Wherever a method is named below, the value is a machine-learned estimate of what it would give, not a calculation or measurement. Some random noise has been added.

According to ML-HSE06, the pair binding energy (neutral charge states, negative if unbound) for a complex of substitutional Pt and Co at a site normally held by Si at nearest-neighbour separation in Si equals 0.1 eV.
For NbN on Si(001) with the Zn_i defect at the interface (remark: an idealized interface), we find the ML-r2SCAN segregation energy (minimum dopant energy over interface sites minus its energy within the semiconductor) to be -1.8 eV.
The short answer is that the ML-HSE06 interstitial trapping energy (energy before capture minus energy after, neutral charge states throughout) for one N atom in an interstitial position added to a vacancy with two Mg on neighbouring lattice sites in Ge is about 4.07 eV.
The ML-r2SCAN+rVV10 relaxed separation work (lower of the values for leaving the impurity on the film or on the substrate) for the Pt(001)/SrHfO3(001) (orthorhombic perovskite structure) interface with B at 0.58 monolayer coverage (remark: this method failed a lab check: a work of adhesion's change between two substrates) is 2.2 J/m².
The ML-r2SCAN number for the best-site segregation energy of one Te atom in place of a host Si atom at an interface site in the IrGa/Si(110) stack (remark: an idealized interface) is about -2.0 eV.
Within ML-r2SCAN+rVV10, the interfacial work of separation (both surfaces relaxed, impurity retained by the one that binds it more strongly) for a layer of Cu(111) on a substrate of tugarinovite-type MoO2(010) with a sheet density of 1.4e15 O atoms per cm² sandwiched between them (remark: this method has passed no lab check, and failed one on pairs that react) comes to 2.19 J/m².
What does ML-HSE06 give for the association energy (energy released on pairing, with all species neutral) of θ-Al2O3 containing one W atom in place of a host Al atom and the P_Al substitutional defect as nearest neighbours? 0.2 eV.
The ML-r2SCAN value of the segregation energy (negative when the best interface site is more stable than a site inside the semiconductor) for Mg at a site normally held by Ge at the boundary between Ge(110) and a film of TaGe2 (remark: an idealized interface) is about -1.9 eV.
[ML-HSE06] The complex binding energy (sum of the two neutral formation energies minus that of the neutral pair) for substitutional Ru on the Si site and an interstitial Fe atom side by side in Si2N2O is 4.8 eV.
Next is the N_Si substitutional defect located at the SiGe(001)/IrSn2 (relaxed from COD 9009019) boundary (remark: an idealized interface), where ML-r2SCAN puts the dopant segregation energy (positive if the dopant prefers the semiconductor interior to every interface site) at -2.1 eV.
ML-HSE06 predicts the neutral complex binding energy for Sb occupying one Te site and an extra Pd atom between lattice sites side by side in zinc-blende ZnTe to be 1.83 eV.
This section concerns a pair of adjacent defects in monolayer MoS2 comprising Sb occupying one S site and an adsorbed Sc atom (remark: all defects neutral), whose binding energy in ML-HSE06 is about 1.84 eV.
At the ML-HSE06 level, the defect binding energy (pair and separate parts all uncharged, positive means bound) for the O monovacancy and the Br-on-O substitution side by side in polar orthorhombic HfO2 is about 0.22 eV.
We consider SrTiO3 (I4/mcm) containing the O interstitial and an interstitial Co atom as nearest neighbours, for which the ML-HSE06 complex binding energy (sum of the two neutral formation energies minus that of the neutral pair) is 2.6 eV.
For reference, the ML-r2SCAN segregation energy for one As atom in place of a host Si atom at the buried interface of PtSn-covered Si(111) (remark: an idealized interface) is -0.8 eV.
